| Crystal | Space group | Theory | Remark | Result |
|---|---|---|---|---|
| amorphous In19Ge44Te26Se11 (at.%) | - | ML-r2SCAN+rVV10 | a learned potential made the glass | density 5.60 g/cm³ |
| Ba3AuO5 | C2, monoclinic | ML-r2SCAN+rVV10 | - | formation energy -2.12 eV/atom |